Estimates, from a fitted model

# ML-estimated mean atomic volume [Å³]; ML-estimated formation enthalpy per atom [eV per atom]; ML-estimated bulk modulus [gigapascals]; ML-estimated thermal conductivity k [W/(m K)]; ML-estimated melting temperature [K]
LaS<sub>4</sub>Sb | 25.0 -1.15 43.4 1.23 1220
K<sub>2</sub>NaP | 30.7 -0.42 19.7 1.45 924
Lu3Si7Pd | 17.46 -0.65 112 12.5 1597
I<sub>3</sub>Nb<sub>2</sub> (P2<sub>1</sub>/c, monoclinic) | 31.6 -0.56 22.9 1.19 1063
I<sub>6</sub>PdSn | 38.7 -0.38 12.5 0.65 535
Ca<sub>2</sub>RbSe<sub>6</sub>Sr<sub>2</sub>Tm | 28.7 -2.15 42.0 1.71 1765
SrTb<sub>0.5</sub>Nd<sub>1.5</sub>O<sub>4</sub> | 15.67 -3.56 116 1.56 2299
Mo<sub>7</sub>Sb<sub>4</sub> | 18.18 -0.05 165 14.4 1778
BiAg | 24.7 0.03 49.6 17.4 631
ErSeNi2 | 16.28 -0.86 108 10.2 1535
Rb<sub>3</sub>Si<sub>3</sub>Te<sub>11</sub> (P2<sub>1</sub>/c, monoclinic) | 36.4 -0.48 15.6 0.68 788
Al<sub>3</sub>C<sub>4</sub>I<sub>2</sub>N<sub>2</sub>Rb | 21.9 -0.58 27.6 3.64 1139
Cr4CuH4K2O16 | 13.39 -1.57 26.3 1.57 711
FeMo<sub>12</sub> (I4/mmm, tetragonal) | 15.28 0.02 266 54 2459
RbTbTe2 | 37.0 -1.59 29.3 1.52 1569
Ge<sub>0.95</sub>Sn<sub>0.05</sub>O<sub>2</sub> | 11.33 -1.94 109 21.5 1374